Surrogate-model predictions

According to surrogate r²SCAN+rVV10, Fe (110) bonded to ilmenite-structured ZnTiO₃ (0001) (remark: this method failed a lab check: a work of adhesion's change between two substrates) has a work of separation of 1.4 J m⁻².